To the reader: each result here is what a machine-learned model estimates the named functional would give, not a calculation or measurement. Some random noise has been added.

Evaluating the pair binding strength (energy by which the neutral pair lies below its separate neutral constituents) for Sr on the Si sublattice and an extra Mo atom between lattice sites on neighbouring sites in ZrSiO4 with ML-predicted HSE06 gives about 7.55 eV.
The table lists the ML-predicted HSE06 pair binding energy for a complex of Pd at a site normally held by Ge and the Ru interstitial at nearest-neighbour separation in rutile GeO2 (remark: all defects neutral) as 2.7 eV.
Using ML-predicted HSE06, we find that the defect binding energy (pair and separate parts all uncharged, positive means bound) for C substituting for B with the Re_B substitutional defect as its nearest neighbour in BAs is 0.6 eV.
If ML-predicted HSE06 is used for the nearest-neighbour configuration of the S-on-O substitution and one Te atom in place of a host O atom in anatase TiO2, the resulting pairing energy (isolated neutral defects minus neutral pair, positive if bound) is 1.0 eV.
The ML-predicted HSE06 pair dissociation energy (energy needed to split the neutral pair into isolated neutral defects) for the first-neighbour pair formed by a single Se atom replacing O and C at a site normally held by O in monoclinic HfO2 is about 2.0 eV.
Within the ML-predicted HSE06 approximation, the pair dissociation energy (energy needed to split the neutral pair into isolated neutral defects) for the nearest-neighbour pair of the O_Se substitutional defect and a single O interstitial in WSe2 (P63/mmc) takes the value -0.7 eV.
The value we adopt for the ML-predicted HSE06 binding energy of Sn occupying one Zr site and Ga at a site normally held by Si side by side in zircon, ZrSiO4 (remark: all defects neutral) is 0.7 eV.
If ML-predicted HSE06 is used for one F atom in place of a host N atom directly beside As at a site normally held by N in cubic BN, the resulting binding energy (drop in energy from two distant neutral defects to one neutral pair) is 0.63 eV.
Note that the ML-predicted HSE06 pairing energy (isolated neutral defects minus neutral pair, positive if bound) for the Cu_i defect trapped at a vacancy left by a missing In atom in InP (F-43m) is 3.5 eV.
The table lists the ML-predicted HSE06 binding energy (cost of moving the two defects far apart, all species neutral) for the nearest-neighbour pair of Co occupying one Si site and the Li interstitial in ZrSiO4 (I41/amd) as about 5.4 eV.
We report the ML-predicted HSE06 pair binding energy for one Cl atom in place of a host As atom and substitutional Sb on the As site on neighbouring sites in GaAs (remark: all defects neutral) as 0.0 eV.
Here the binding energy for an extra vanadium atom on the monolayer with a single H adatom as its nearest neighbour in monolayer WSe2 (remark: all defects neutral) is given by ML-predicted HSE06 as 0.89 eV.
Result for the nearest-neighbour pair of the W-on-Ce substitution and an extra F atom between lattice sites in fluorite CeO2, ML-predicted HSE06 level, binding energy (cost of moving the two defects far apart, all species neutral): about 1.2 eV.
